| compound | symmetry | case | theory | remark | ionization potential [eV] |
|---|---|---|---|---|---|
| monoclinic Te$_2$AsP$_2$ | P2$_1$/c, #14 | (11$\bar{1}$) surface | ML-r2SCAN+rVV10 | - | 4.95 |
| Al2Po3 | Pnma | (100) surface | ML-r2SCAN+rVV10 | - | 4.97 |
| monoclinic MgGeO$_2$(OH)$_2$ | C2/m, #12 | (100) surface | ML-r2SCAN+rVV10 | - | 6.65 |
| monoclinic Mo$_2$O(SO$_4$) | C2/m, #12 | (001) surface | ML-r2SCAN+U | - | 6.26 |
| (NS)(PF6) | P21 | (001) surface | ML-r2SCAN+rVV10 | - | 8.84 |
| orthorhombic Y$_3$BiSe$_4$O$_{14}$ | Cmmm, #65 | (010) surface | ML-DFT-r2SCAN | - | 6.32 |
| Ta2O5 | C2/c | (111) surface | ML-DFT-r2SCAN | - | 7.54 |
| monoclinic K$_3$Sc$_9$SnN$_2$O$_{21}$ | C2/m, #12 | (001) surface | ML-r2SCAN+rVV10 | - | 3.84 |
| rhombohedral CsDySeS | R32, #155 | (0001) surface | ML-r2SCAN+rVV10 | 4f levels left out | 1.68 |
| orthorhombic CsCoNpS$_3$ | Cmcm, #63 | (130) surface | ML-r2SCAN+rVV10 | - | 3.59 |
| orthorhombic In$_2$PoSe$_2$ | Pnma, #62 | (102) surface | ML-r2SCAN+rVV10 | - | 5.47 |
| orthorhombic Tl$_2$Cd$_3$MgO$_4$(GaO$_3$)$_2$ | Pbam, #55 | (201) surface | ML-DFT-r2SCAN | - | 5.98 |